Bi5Ba [P6/mmm] / ML-r²SCAN (remark: without LO-TO splitting) / top optical phonon 123 cm⁻¹
GdB12 [Fm-3m] / ML-r2SCAN+rVV10 / shear modulus 217 GPa
Au6Os3Sn11Pr3 [P21/m] / ML-r²SCAN / shear modulus 36 GPa
CaSbSe2F [P4/nmm] / ML-optB86b-vdW / energy of formation -1.8 eV per atom